# A fitted model's guesses for real and hypothetical materials (not calculations)

ML-DFT (PBEsol) gives a (101) slab of Ga5Ir5Pt2 (space group I4/mcm) a work function φ of 4.98 eV.
ML-r2SCAN meta-GGA predicts that Pd7Cu2Au3 (space group Fmmm) has an ωp of 5.08 eV.